Machine-learning estimates for possibly hypothetical materials.

* CsCdCl3 in Pnma, No. 62, Cs on the Cd site: ML-DFT-HSE06 (remark: further charges may be stable) charge-state transition level (0/-) referenced to the VBM 0.95 eV
* KScGeS4 in P21: ML-DFT-r2SCAN shear modulus μ 15.7 GPa
* NdSnGeAs in R3m: ML-r²SCAN+rVV10 bulk modulus 60 GPa
* Fr2NpCl4F2 in C2/m: ML-r²SCAN+rVV10 effective mass of electrons 26.6 m_0
* crystalline ZrC gate electrode on amorphous ZrO2: ML-DFT-r2SCAN (remark: a learned potential made the glass) unrelaxed work of separation 2.08 J/m²
* amorphous HfZrOxNy (Hf:Zr = 83:17, O:N = 65:35): ML-r²SCAN with HSE06's shift (remark: a learned potential made the glass; this method failed a lab check) predicted band gap energy by the Tauc method 3.44 eV
* La2Zn2O2Te2Se in I-4m2, No. 119: ML-DFT-r2SCAN shear modulus μ 33.5 GPa
* Al0.4375Ga0.5625As0.3125P0.6875/Al0.9375Ga0.0625P on In0.3125Ga0.6875As(001): ML-HSE06+SOC (remark: this method failed a lab check) CBO (Al0.9375Ga0.0625P relative to Al0.4375Ga0.5625As0.3125P0.6875) -0.26 eV